Estimated by a model fitted to DFT

With ML-predicted r²SCAN, we obtain for vacancy-mediated lanthanum diffusion on the cadmium sublattice in CdTe (singly negative) a migration barrier of 1.46 eV.

Calculations on interstitial Na next to interstitial O in HfO2 (space group Pca21) with ML-estimated HSE06 yield an association energy for neutral pair from neutral constituents (> 0 is attractive) of 3.27 eV.

Calculations on the Zr(Si)–B(C) complex in 4H-CSi with estimated HSE06 (remark: shallow levels aren't counted) yield a (1+/0) level relative to the valence band maximum of 0.24 eV.

Calculations on the O(i)–Fe(Zr) complex in monoclinic O2Zr (space group P21/c, monoclinic) with surrogate HSE06 (remark: shallow levels aren't counted) yield a (1-/3-) level relative to the valence band maximum of 2.68 eV.

Calculations on the N(i)–Mo(In) complex in cubic In2O3 with ML-HSE06 (remark: shallow levels aren't counted) yield a (2+/1+) level relative to the valence band maximum of 2.07 eV.

With ML-predicted HSE06, we obtain for Li on Hf's site next to Ti on Zr's site in HfZrO4 (space group Pc) (an ordered alloy) an association energy for Li(Hf)³⁻ + Ti(Zr)⁰ ⇌ (Li(Hf)-Ti(Zr))³⁻ (> 0 is attractive) of 0.31 eV.

With ML-predicted HSE06, we obtain for Cu on La's site next to Si on La's site in rhombohedral LaAlO3 (space group R-3c) an association energy for Cu(La)⁰ + Si(La)¹⁺ ⇌ (Cu(La)-Si(La))¹⁺ (> 0 is attractive) of 0.81 eV.

With ML-r²SCAN, we obtain for W migration by the interstitial mechanism in GaAs (space group F-43m) (zinc-blende, charge +1) a migration barrier of 1.25 eV.